NbVCo2Ge2 in Pm, No. 6 by ML-HSE → estimated band-gap energy 1.3 eV